Estimated by a model fitted to DFT

formula & space group & system & functional & remark & result \\
\hline
CdTe & F-43m & La migration by the interstitial mechanism, zinc-blende, charge +3 & ML-hybrid DFT (HSE06) & - & migration barrier 1.15 eV \\
wurtzite ZnO & P6$_{3}$mc & pair made of a C-for-O substitution and a Na-for-Zn substitution & ML-estimated hybrid DFT (HSE06) & shallow levels aren't counted & transition level above valence band (0/-1) 1.89 eV \\
ordered Hf$_{0.5}$Zr$_{0.5}$O$_{2}$ & Pc & pair made of a Ca-for-Zr substitution and a Mg-for-Hf substitution, an ordered alloy & ML-predicted hybrid DFT (HSE06) & shallow levels aren't counted & transition level above valence band (-1/-2) 1.32 eV \\
monoclinic ZrO$_{2}$ & P2$_{1}$/c & pair made of a P-for-O substitution and K at an interstitial site & surrogate hybrid DFT (HSE06) & - & binding energy (positive if they attract) (between neutral defects) 3.3 eV \\
GaN & P63mc & Lu migration by the interstitial mechanism, wurtzite, charge +3 & surrogate hybrid DFT (HSE06) & - & migration barrier 1.54 eV \\
diamond cubic Si & Fd-3m & pair made of Sb on a lattice site and Cu at an interstitial site & ML-estimated hybrid DFT (HSE06) & - & binding energy (positive if they attract) (Fermi level at mid-gap) -0.4 eV \\
monoclinic HfO$_{2}$ & - & Fe interstitial migration, q=+4 & ML-estimated hybrid DFT (HSE06) & - & migration barrier 2.99 eV \\
quartz (SiO$_{2}$) & P3$_{2}$21 & pair made of a F-for-O substitution and Na at an interstitial site & ML-predicted hybrid DFT (HSE06) & shallow levels aren't counted & transition level above valence band (+2/0) 3.79 eV \\
Si$_{2}$N$_{2}$O & Cmc2$_{1}$ & pair made of a F-for-N substitution and a S-for-O substitution & estimated hybrid DFT (HSE06) & - & binding energy (positive if they attract) (F_N(0) + S_O(0) → F_N–S_O(0)) 0.85 eV \\
Cu2O & Pn-3m & Cl on O's site next to Lu on Cu's site & ML-hybrid DFT (HSE06) & - & binding energy (positive if they attract) (Fermi level at the valence band's top) -1.2 eV \\
3C-SiC & F-43m & pair made of a Lu-for-C substitution and a Zn-for-Si substitution & ML-predicted hybrid DFT (HSE06) & shallow levels aren't counted & transition level above valence band (0/-1) 1.65 eV \\
rock-salt MgO & - & pair made of a Re-for-Mg substitution and a Ti-for-Mg substitution & estimated hybrid DFT (HSE06) & - & binding energy (positive if they attract) (between neutral defects) 0.55 eV \\
bixbyite In$_{2}$O$_{3}$ & - & pair made of a Mo-for-In substitution and Cu at an interstitial site & ML-predicted hybrid DFT (HSE06) & shallow levels aren't counted & transition level above valence band (+4/+3) 1.19 eV \\
anatase TiO2 & I41/amd & N on O's site next to interstitial C & ML-hybrid DFT (HSE06) & - & binding energy (positive if they attract) (N_O(-1) + C_i(+4) → N_O–C_i(+3)) 1.48 eV \\
bixbyite Sc$_{2}$O$_{3}$ & - & diffusion of the $\mathrm{Sb_{Sc}}$-$\mathrm{V_{Sc}}$ complex, q=-1 & ML-estimated DFT (r2SCAN) & - & migration barrier 3.05 eV \\
zinc-blende ZnTe & - & Cr interstitial migration, q=0 & estimated DFT (r2SCAN) & - & migration barrier 0.52 eV \\
BN & F-43m & As on N's site next to interstitial Ni & ML-predicted hybrid DFT (HSE06) & - & binding energy (positive if they attract) (between neutral defects) 0.62 eV \\
β-Si3N4 & P63/m & Li on Si's site next to Zr on Si's site & estimated hybrid DFT (HSE06) & - & binding energy (positive if they attract) (Li_Si(0) + Zr_Si(0) → Li_Si–Zr_Si(0)) 0.67 eV \\
rhombohedral LaAlO$_{3}$ & R-3c & pair made of a Li-for-Al substitution and a Na-for-La substitution & surrogate hybrid DFT (HSE06) & - & binding energy (positive if they attract) (Li_Al(-1) + Na_La(-2) → Li_Al–Na_La(-3)) 0.01 eV \\
beta-Ga$_{2}$O$_{3}$ & - & pair made of an In-for-Ga substitution and a Te-for-O substitution & ML-estimated hybrid DFT (HSE06) & shallow levels aren't counted & transition level above valence band (+2/0) 1.62 eV \\
YF3 & Pnma & Sb migration by the interstitial mechanism, orthorhombic, charge -1 & ML-hybrid DFT (HSE06) & - & migration barrier 0.67 eV \\
alpha-SnO & - & pair made of a C-for-O substitution and a Sr-for-Sn substitution & ML-predicted hybrid DFT (HSE06) & shallow levels aren't counted & transition level above valence band (+1/0) 0.34 eV \\
LiTaO3 & R3c & Fe migration by the interstitial mechanism, rhombohedral, charge 0 & surrogate hybrid DFT (HSE06) & - & migration barrier 0.84 eV \\
wurtzite BeO & - & pair made of Co at an interstitial site and Cu at an interstitial site & surrogate hybrid DFT (HSE06) & - & binding energy (positive if they attract) (Co_i(+1) + Cu_i(+1) → Co_i–Cu_i(+2)) -0.25 eV \\